Read every value below as a machine-learned estimate of what the stated method would give, not as a calculation or measurement. Some random noise has been added.

With ML-estimated HSE06, the total cluster binding energy for the vacancy-dopant cluster As3SnV in silicon (remark: all defects neutral) is about 5.5 eV.
The ML-estimated HSE06 pair binding energy (energy of the isolated neutral defects minus that of the neutral pair) for a pair of adjacent defects in SiGe, ordered as zinc blende (the real alloy is random) comprising one Ag atom in an interstitial position and a single Ba atom replacing Si is 2.2 eV.
The ML-estimated HSE06 data give the neutral-pair binding energy for a single S atom replacing Ge in the first coordination shell of Sn substituting for Si in SiGe (F-43m) as 0.70 eV.
When one Cl atom in an interstitial position and an extra Ru atom between lattice sites on neighbouring sites in Ge (Fd-3m) is treated with ML-estimated HSE06, the binding energy (neutral pair relative to its separate neutral parts, positive if bound) is 0.6 eV.
